Rough figures, taken from calculations and perturbed at random

Q: What does approximate HSE06 give for Mn replacing a Ga atom next to Zn replacing a Ga atom in hexagonal GaN?
A: The ε(0/-1) above the valence band maximum is 1.71 eV.